crystal, space group, method, result
(110)-oriented monoclinic Fe2PtSe9 surface, Cc, ML-RPBE, adsorption energy of atomic hydrogen at the GGA-RPBE level 0.07 eV
(11-20)-oriented hexagonal ZrNi6Si6 surface, P6/mmm, ML-DFT-r2SCAN, Ead of S using r²SCAN -2.14 eV
(110)-oriented tetragonal Ti4AuSi surface, P4/mcc, ML-DFT-r2SCAN, Ead of F using r²SCAN -2.85 eV
(010)-oriented orthorhombic BaNiO2 surface, Cmcm, ML-RPBE, adsorption energy of atomic hydrogen at the GGA-RPBE level -0.08 eV